Zr3Si2 on AlGaN2(0001) / ML-r²SCAN with HSE06 band edges (remark: this method failed a lab check) / ΦBn 0.79 eV
Mo3Os in contact with AlN(0001) / ML-r²SCAN with HSE06 band edges (remark: this method failed a lab check) / ΦBn 2.82 eV